Machine-learning estimates, not calculations

| Compound | System | Functional | Result |
|---|---|---|---|
| monoclinic ZrO2 | N on O's site next to Sb on Zr's site | ML-estimated HSE06 | binding energy in the neutral charge state 3.09 eV |
| hexagonal La2O3 | one Li atom in place of a host La atom immediately neighbouring the Mn_i defect | ML-predicted HSE06 | stabilization energy of the pair in Li_La(-2) + Mn_i(+3) → Li_La–Mn_i(+1) 2.23 eV |